Machine-learning estimates, not calculations

polar orthorhombic HfO2, 0 state of Ru_int
functional: ML-estimated r2SCAN
diffusion barrier: 1.9 eV

SiC in F-43m, P migration by the interstitial mechanism, 3C, charge +1
functional: ML-HSE06
migration barrier: 1.97 eV

In0.5Ga0.5As, with In and Ga in alternate (001) planes (the real alloy is mostly random), mobile interstitial Pt [+1]
functional: ML-estimated HSE06
activation energy for migration: 0.56 eV

zinc-blende ZnSe, interstitial Co [0]
functional: surrogate r2SCAN
kinetic barrier to long-range diffusion: 0.27 eV

TiN, N-site Ga with an adjacent N vacancy, rock-salt
functional: ML-estimated r2SCAN
hopping barrier for long-range diffusion: 3.69 eV

YF3 in Pnma, As migration by the interstitial mechanism, orthorhombic, charge +5
functional: surrogate r2SCAN
long-range migration barrier: 2.12 eV

Al2O3 in C2/m, Fe_Al with a neighbouring V_Al [-4], θ-phase
functional: surrogate r2SCAN
rate-limiting migration barrier: 2.38 eV

Hf0.5Zr0.5O2 in hafnia's polar orthorhombic form, with Hf and Zr in alternate (001) planes, -1 state of Al(i)
functional: estimated r2SCAN
migration barrier: 1.49 eV

Cu in Fm-3m, Fe_Cu–V_Cu complex, fcc
functional: ML-r2SCAN
migration barrier: 0.8 eV

LiTaO3, Te_O + V_O complex with charge +2, rhombohedral
functional: estimated r2SCAN
hopping barrier for long-range diffusion: 2.82 eV

rutile germanium dioxide in P42/mnm, No. 136, diffusion of interstitial vanadium, charge state +3
functional: surrogate r2SCAN
migration barrier: 1.04 eV

MgO, Cl(O) diffusing via V(O) in charge state +1, rock-salt
functional: estimated r2SCAN
migration energy: 4.73 eV

Si in Fd-3m, Br(i)^-1, diamond-cubic
functional: surrogate r2SCAN
rate-limiting migration barrier: 1.17 eV

ZrN, substitutional Si on the N sublattice diffusing with a N vacancy, rock-salt
functional: ML-estimated r2SCAN
migration enthalpy: 4.13 eV

Y3Al5O12 in Ia-3d, Mo_int in charge state 0, garnet
functional: ML-predicted HSE06
migration barrier: 1.1 eV

Cu2O in Pn-3m, interstitial Fe atom [+3], cuprite
functional: ML-predicted HSE06
migration barrier: 0.61 eV